{"formula": "K11I5O12", "sg": "Cm", "xc": "ML-r²SCAN+rVV10", "shear modulus of elasticity [GPa]": 12.6}
{"formula": "TiCrGe2MoW8", "sg": "Pmma", "xc": "ML-r2SCAN", "ΔE_f [eV atom⁻¹]": -0.03}
{"formula": "BiAl15Mg24N32", "sg": "P1", "xc": "ML-r²SCANh", "ΔE_f [eV atom⁻¹]": -1.15}
{"formula": "P3121 Te(10-10) on I4/mmm Ca4Bi2O(001)", "xc": "ML-r²SCAN+rVV10", "remark": "this method failed a lab check", "work per unit area to separate the interface into two free surfaces [J m⁻²]": 0.55}
{"formula": "I4/mmm Ba2SnO4(001) on top of Fm-3m Pt(111)", "xc": "ML-r²SCAN+rVV10", "remark": "this method failed a lab check", "work per unit area to separate the interface into two free surfaces [J m⁻²]": 1.23}
{"formula": "glassy Al0.53Ca0.33Si0.14O1.075N0.22", "xc": "ML-r²SCAN+rVV10", "remark": "a learned potential made the glass", "density [g/cm^3]": 2.94}
{"formula": "glassy Ge24Te13Se63", "xc": "ML-r2SCAN", "remark": "a learned potential made the glass", "total dielectric constant (electronic + ionic)": 9.6}
{"formula": "gadolinium fluoride (GdF3)", "sg": "P1", "case": "Ca incorporated on the Gd sublattice", "xc": "ML-HSE06", "remark": "further charges may be stable", "(0/-) charge transition level above the VBM [eV]": 1.26}
{"formula": "Cu2Ca", "sg": "Imma", "case": "Cu_Ca–Ca_Cu double antisite, charge: 0", "xc": "ML-r2SCAN", "defect formation energy E_form of a closely spaced antisite pair [eV]": 2.43}
{"formula": "AlZnCu4", "sg": "P4/nmm", "xc": "ML-r2SCAN", "bulk modulus B [GPa]": 143}
{"formula": "BeF2", "sg": "P41212", "case": "(102) surface", "xc": "ML-r2SCAN", "surface energy [J m⁻²]": 0.70}
{"formula": "NbFe4B2", "sg": "Cmmm", "case": "(110) surface", "xc": "ML-r2SCAN", "work function [eV]": 4.08}
{"formula": "Ta3MgKO9", "sg": "P-6c2", "case": "native K interstitial, growth conditions giving the lowest defect formation energy", "xc": "ML-r²SCAN with HSE06 band edges", "remark": "further charges may be stable", "defect formation energy with E_F halfway between the VBM and CBM [eV]": -0.34}
{"formula": "Pt3Sn(111) bonded to brookite-type TiO2(001)", "xc": "ML-r²SCAN+rVV10 with HSE06 band edges", "electron injection barrier [eV]": 0.87}
{"formula": "Fm-3m BaO(100)/P-3m1 CaMg2Bi2(0001) heterojunction", "xc": "ML-r²SCAN+rVV10 with HSE06 band edges", "valence band offset of BaO with respect to CaMg2Bi2 [eV]": -3.25}
{"formula": "NiBa2Te4S10Cl2", "sg": "P-1", "xc": "ML-r²SCAN+U and HSE06", "static relative permittivity": 16.7}